Estimates, from a fitted model

# ML-estimated bandgap [eV]; ML-estimated Debye temperature [kelvins]; ML-estimated formation enthalpy [eV atom⁻¹]
cubic La2 S4 Zn1 [I4̄3d, #220] 2.76 286 -2.05
Hf1 Nd2 Se5 0.84 237 -1.91
Zr₀.₆Hf₀.₄Se₂ 1.06 206 -1.48
Ga₀.₆₁Cd₀.₂Te₀.₃₉Sb₀.₈ 0.73 210 -0.26
Ca2 Co1 O6 Sb1 1.93 533 -2.37
Sb1.97As0.03Te3 0.27 162 -0.12
Al1 Ho1 S3 3.14 316 -1.84
Al₁.₄Sc₀.₆BP₃O₁₂ 6.97 606 -2.91
Ir3Se7.6S0.4 0.64 260 -0.41
RbTbS₁.₉₅Te₀.₀₅ 3.48 263 -2.12
DyTi2O5 0.69 520 -3.49
Hg1 P1 Se4 Sr1 2.36 177 -0.82
Ga2 Se9 Tb3 Tl3 1.78 179 -1.30
In₁.₆₂Ag₀.₁As₀.₂₆S₃ 2.07 237 -0.60
Ag2 Cd1 Ge2 S6 2.35 221 -0.44
trigonal Ge2 Sc2 Se5 [P3̄m1, #164] 1.08 243 -1.15
Dy1 Ge2 Se2 0.76 248 -1.03
RbBiSe1.94S0.06 0.90 177 -0.78
Cs₃Sb₀.₁₅Bi₁.₈₅Cl₉ 3.06 142 -1.63
Ca1 Nb2 Rb2 Se11 1.46 171 -0.94
Ag3 Co3 Ge1 S8 1.07 266 -0.39
rhombohedral Ba3 Ga1 O12 Ta3 [R3̄m, #166] 4.15 362 -3.17
ClF5 5.02 184 -0.71
Si₀.₉₉Ge₀.₀₁O₂ 8.63 578 -3.14